Estimates for ideal, clean interfaces

compound; functional; remark; work of separation [J/m²]
rutile RuO2(101)/bcc Na(110) interface; surrogate r2SCAN+rVV10; -; 1.96
P4/nmm ZrSiS(001) on Pnma NiSi(001); surrogate r2SCAN+rVV10; -; 1.22
bcc Na(100)/skutterudite IrAs3(100) interface; surrogate r2SCAN+rVV10; this method failed a lab check: work of separation; 1.53
antiperovskite Na3OCl(110)/rhombohedral LaAlO3(10-14) interface; surrogate r2SCAN+rVV10; -; 0.94
P4/nmm TmOI(001) on P21/c XeF4(10-2); surrogate r2SCAN+rVV10; -; 0.16
P63/mmc Ti3SiC2(0001) on P63/mmc Cr2AlC(0001); surrogate r2SCAN+rVV10; -; 4.79
pyrochlore Bi2Ir2O7(100)/fcc Co(100) interface; surrogate r2SCAN+rVV10; -; 1.92
fcc Al(111)/B2 TiRe(100) interface; surrogate r2SCAN+rVV10; -; 5.11
P-3m1 MgO2H2(0001) on Fm-3m SrCl2(111); surrogate r2SCAN+rVV10; -; 0.18
P6422 TaSi2(10-11) on P6/mmm SrPd5(10-10); surrogate r2SCAN+rVV10; -; 4.18
P63/mmc Ta3AlC2(0001) on Pnma Cr3C2(101); surrogate r2SCAN+rVV10; -; 5.13
Im-3m Cs(100) on P-31c Ti6O(0001); surrogate r2SCAN+rVV10; -; 1.03
rutile RuO2(100)/orthorhombic Si2N2O(010) interface; surrogate r2SCAN+rVV10; this method failed a lab check: work of separation; 2.3
tetragonal Ba2Nb5O9(001)/C15 PrMg2(110) interface; surrogate r2SCAN+rVV10; -; 1.96
Ru(0001)/Ta-terminated ε-Fe2N-type Ta2N(0001) interface; surrogate r2SCAN+rVV10; this method has passed no lab check, and failed one on pairs that react; 6.03
cubic FeCo(110)/monoclinic Nb2Se(100) interface; surrogate r2SCAN+rVV10; -; 2.97
fluorite-type PtIn2(111)/orthorhombic Pd2B(010) interface; surrogate r2SCAN+rVV10; -; 2.07
orthorhombic YGe(010)/cubic Ca(100) interface; surrogate r2SCAN+rVV10; -; 1.5
perovskite Ti3AlC(110)/cubic YIr2(100) interface; surrogate r2SCAN+rVV10; -; 4.52
rock-salt LiI(100)/orthorhombic Au2O3(010) interface; surrogate r2SCAN+rVV10; -; 1.52
cubic ErSb(100)/cubic LaS(100) interface; surrogate r2SCAN+rVV10; -; 1.52
hexagonal Cd(0001)/cubic YZn(110) interface; surrogate r2SCAN+rVV10; -; 1.77
hexagonal YB2(11-20)/rhombohedral KYS2(10-14) interface; surrogate r2SCAN+rVV10; this method failed a lab check: work of separation; 1.16
Zn(0001)/TaN-terminated ε-Fe2N-type Ta2N(11−21) interface; surrogate r2SCAN+rVV10; this method has passed no lab check, and failed one on pairs that react; 2.56